Calculated results with some random noise added

Crystal, Symmetry, Case, Functional, Result
HfO2, Pca21, Si on Hf's site next to Ti on Hf's site, approximate HSE06, (-1/-2) charge transition level above the VBM 5.03 eV
alpha-quartz SiO2, "P3221, #154", nearest-neighbor V_O–Sn_Si pair, approximate HSE06, (0/-1) charge transition level below the CBM 1.46 eV